Predictions of a model fitted to DFT for real and hypothetical materials (not calculations).

Calculations on Na2RbCo(CN)6 (P21/c) with ML-r²SCAN yield a crystal density of 2.10 g cm⁻³. Calculations on La₃CTe (P2₁/m, monoclinic) with ML-r²SCAN yield a crystal density of 6.15 g cm⁻³. Calculations on HfRuCl₈ (P2/m, monoclinic) with ML-r²SCAN+rVV10 yield a crystal density of 3.73 g cm⁻³. With ML-r²SCAN, we obtain for Ta2NbS6 (Cmcm) a crystal density of 5.84 g cm⁻³.